Estimates for ideal, clean interfaces

Ag(001) on Pd-ended PdCoO2(0001) (delafossite structure) by estimated r2SCAN+rVV10 (remark: this method has passed no lab check, and failed one on pairs that react) => work of separation 3.16 J m⁻²
Al(111) [Fm3̄m] on LiGa(100) [Fd3̄m] by estimated r2SCAN+rVV10 => work of separation 1.38 J m⁻²
BaSnO₃(100) [Pm3̄m] on ZnSe₂(100) [Pa3̄] by estimated r2SCAN+rVV10 => work of separation 0.65 J m⁻²
CdS(110) [F4̄3m] on ZnAl₂S₄(110) [Fd3̄m] by estimated r2SCAN+rVV10 => work of separation 0.54 J m⁻²
PtSb(101̄1) [P6₃/mmc] on TaNi₃(010) [Pmmn] by estimated r2SCAN+rVV10 => work of separation 3.6 J m⁻²
Ag(100) [Fm3̄m] on IrGe₄(101̄0) [P3₁21] by estimated r2SCAN+rVV10 => work of separation 1.67 J m⁻²
NdPO₄(001) [P2₁/c] on HfS₂(0001) [P3̄m1] by estimated r2SCAN+rVV10 => work of separation 0.31 J m⁻²
InGaP₂(100) [P4̄m2] [zincblende (110)] on BaHI(001) [P4/nmm] by estimated r2SCAN+rVV10 => work of separation 0.2 J m⁻²
TaGe₂(101̄0) [P6₂22] on TmAu(110) [Pm3̄m] by estimated r2SCAN+rVV10 => work of separation 2.83 J m⁻²
Fm-3m AcH2(110) on Pnma LaYO3(110) by estimated r2SCAN+rVV10 (remark: this method failed a lab check: work of separation) => work of separation 1.16 J m⁻²
Im-3m Ta(110) on Fm-3m SrS(100) by estimated r2SCAN+rVV10 (remark: this method failed a lab check: work of separation) => work of separation 1.19 J m⁻²
Al₃Sc(111)/TaN-ended Ta₂N(112̄1) (ε-Fe2N type) interface by estimated r2SCAN+rVV10 (remark: this method has passed no lab check, and failed one on pairs that react) => work of separation 3.07 J m⁻²